Estimates for ideal, clean interfaces

Crystal  Functional  Remark  Interfacial work of separation [J/m2]
Pmmn CuTe(001) on F-43m YNiBi(100)  surrogate r²SCAN+rVV10  this method failed a lab check: work of separation  0.94
orthorhombic RuB$_2$(100)/orthorhombic BaAg$_2$(011) interface  surrogate r²SCAN+rVV10  -  1.92
orthorhombic FeAl$_3$Si$_2$(001)/cubic InAs(100) interface  surrogate r²SCAN+rVV10  this method failed a lab check: work of separation  2.13
trigonal Ag$_2$BaS$_2$(10$\bar{1}$1)/rhombohedral SmSI(0001) interface  surrogate r²SCAN+rVV10  -  0.32